Estimates for ideal, clean interfaces

{"formula": "α-Pa(110)/CsCl-type YbIn(111) interface", "xc": "surrogate r²SCAN+rVV10", "work of separation [J m-2]": 2.45}